Machine-learning estimates (not simulated directly)

We ran ML-DFT (r2SCAN) on Bi solute in hcp Co at 400 K and found that its grain boundary segregation free energy is -0.96 eV.